At the ML-r2SCAN+rVV10 level, Si–K–O glass (29 at.% Si, 8.7 at.% K and 62.3 at.% O) (remark: a learned potential made the glass) shows a modulus of elasticity of 45.4 GPa.

At the ML-RPBE level, the (101) face of NaPt2Ti4 (space group Pnma) shows a H adsorption energy (RPBE) of -0.81 eV.

According to ML-r2SCAN+rVV10, Zn–Ti–Lu–Ga–O glass (22.7 at.% Zn, 12.2 at.% Ti, 5.1 at.% Lu, 2.1 at.% Ga and 57.9 at.% O) (remark: a learned potential made the glass) has a modulus of elasticity of 102 GPa.

According to an ML model of a dielectric-dependent hybrid+SOC, YScO3/CaTiO3 on K0.5Ag0.5TaO3(001) (remark: this method failed a lab check) has a valence band offset ΔE_v (positive if lower in CaTiO3) of -0.10 eV.

At the ML-r²SCAN level, Pd2Pt9Ag (space group P4/mmm) shows an estimated E_g of 0.00 eV.

At the ML-r2SCAN, quasi-harmonic to first order level, V3Fe2CoC6 (space group P4/nmm) shows a mean linear thermal expansion coefficient at 300 K from r2SCAN of 7.2 10⁻⁶/K.

At the ML-HSE06+SOC level, the Ga0.9375In0.0625N–Zn0.875Mg0.125O heterointerface grown on Al0.375Ga0.625N(0001) (remark: this method failed a lab check) shows a valence band offset ΔE_v (positive if lower in Mg0.125Zn0.875O) of 0.07 eV.

According to ML-RPBE, the (010) face of Au2Ni3Li5 (space group Ibam) has an O adsorption energy (RPBE) of -0.57 eV.